Values estimated by a neural network for known or invented materials (not calculations):

## P63/mmc Hf(0001) on Pnma SrZrO3(010)
ML-r²SCAN+rVV10 with HSE06 band edges results
remark: this method failed a lab check
electron barrier: 0.96 eV

## Tl2SnAs2Se6 (P-3)
ML-r²SCAN+rVV10 results
hole mass: 0.96 m_e

## Ti2Ni3Al (P-3m1), (10-11) surface
ML-r2SCAN results
surface energy: 2.22 J/m2

## monoclinic Sn3Rh2Sr2 (C2/m)
ML-r2SCAN results
estimated band gap: 0.00 eV

## Li45AgTe24Pd2 (P-6)
ML-r2SCAN results
estimated band gap: 0.34 eV

## 1L-MoSSe (S side down) supported on Sb(0001)
ML-r²SCAN+rVV10 results
unrelaxed work of separation: 0.26 J/m²

## amorphous Fe46Ge42Sr6Y6 oxide
ML-r²SCAN with HSE06's shift results
remark: a learned potential made the glass; this method failed a lab check
estimated Tauc gap: 4.22 eV

## monoclinic CoAcN3 (C2/m), neutral nitrogen vacancy defect (Vac(N)), N-rich
ML-r2SCAN results
formation energy: 0.73 eV

## Tl/β-Ga2O3(001) interface
ML-r²SCAN with HSE06 band edges results
remark: this method failed a lab check
electron barrier: 0.82 eV

## monoclinic CuY4TeSe2 (P2/m)
ML-HSE06 with spin-orbit coupling results
estimated band gap: 0.00 eV

## RbTlHo4Nb2Cr4O24 (P21)
ML-PBE0 results
electronic permittivity: 3.34

## tetragonal CrZr5(110) surface (P4/mmm)
an ML model of the study of adsorption in HSE06 (starting from r²SCAN's structures) results
adsorption energy of H by HSE06: -1.18 eV

## amorphous 83BaO·17Nb2O5
ML-r²SCAN with HSE06's shift results
remark: a learned potential made the glass; this method failed a lab check
estimated Tauc gap: 4.55 eV

## monoclinic BiLu2LiO6(10-1) surface (P21/c), from the bulk band edges
ML-r2SCAN results
ionization energy: 6.70 eV

## trigonal CaZrAs2S8 (P31c)
ML-r²SCAN+U results
mean electron effective mass: 0.96 m_e

## CdInAlTe4 (P2/c), Cd vacancy
ML-HSE06 results
remark: further charges may be stable
transition level above valence band (0/-1): 0.46 eV

## Y4In3Pd11Rh (Pm)
ML-r2SCAN results
estimated band gap: 0.00 eV

## orthorhombic Si2N2O(010) with a hexagonal BN(0001) overlayer, coincidence cell 4
ML-r²SCAN+rVV10 with HSE06 band edges results
valence offset (film less substrate): 0.77 eV

## Li2SrGeTe4 (I-42m)
ML-r²SCAN+rVV10 results
mean electron effective mass: 0.30 m_e

## InAs0.5625P0.4375/In0.25Al0.75As on InP(001)
ML-HSE06 + SOC results
remark: this method failed a lab check
electron barrier from the first layer into the second: 0.79 eV

## orthorhombic CrNaCs2Cl6 (Immm), sodium diffusing interstitially, ion charge: 1, path: the easiest
ML-r²SCAN+U+rVV10 on a learned potential's paths results
migration barrier: 0.44 eV

## amorphous 74SiO2·16ZnO·10WO3
ML-r²SCAN+rVV10 results
remark: a learned potential made the glass
density: 3.03 g/cm³

## PtSi4O9N2 (P-1), (001) surface
ML-r²SCAN+rVV10 results
ionization energy: 6.23 eV

## HfNi2Ga on InAlP2(110)
ML-r2SCAN results
interface energy: 0.43 J/m²